Machine-learning estimates, not calculations

corundum (Al$_{2}$O$_{3}$), scandium–copper defect pair (Sc$_\text{Al}$–Cu$_\text{i}$) / ML-DFT-HSE06 / association energy (isolated defects minus complex) for (Sc$_\text{Al}$–Cu$_\text{i}$)$^{-1}$ from Sc$_\text{Al}^{0}$ + Cu$_\text{i}^{-1}$ 1.26 eV